Learned estimates of DFT results for real and hypothetical materials (not calculations):

Q: What does ML-r2SCAN with HSE06 band edges give for an O interstitial in Zn3O(SO4)2 in P21/m, no. 11 (remark: further charges may be stable)?
A: The (1+/0) donor level above the valence band is 1.07 eV.